Estimates, from a fitted model

Columns: ML-estimated hardness [GPa]; ML-estimated T_m [K]; ML-estimated Debye temperature Θ_D [kelvin]; ML-estimated modulus of compression [GPa]
BaHoCuS3: 2.88, 1614, 272, 59
NdBiRuS3: 2.58, 1459, 254, 70
CrCoAl: 6.0, 1699, 552, 155
Dy3CuSiS7: 5.4, 1543, 305, 78
Ti2BS: 10.6, 2249, 651, 164
Mo0.94Cr0.06: 2.69, 2664, 454, 260
hexagonal Ta3Te3As (P63/m): 4.03, 1739, 211, 65
Si3Sc4Rh3Ru3: 10.2, 1889, 385, 181